Estimates for ideal, clean interfaces

surrogate r2SCAN+rVV10 gives Pm-3m BaSnO3(110) on C2/m Gd3BiO3(100) an interfacial work of separation of 2.07 J/m².